compound, space group, case, theory, result
Si2S3, R-3, (0001) surface, ML-r2SCAN+rVV10, surface energy 0.10 J/m²
Pd(111) on TiO2(101) (anatase structure), -, -, ML-r2SCAN+rVV10 with HSE06 band edges, electron barrier 0.46 eV